Calculated results with some random noise added

- alpha-quartz SiO2, F_O-P_Si complex: approximate HSE06 ε(0/-2) − E_V 7.27 eV
- fluorite CaF2, substitutional Na on the Ca sublattice: approximate HSE06 +1/0 charge-state transition energy above the VBM 0.47 eV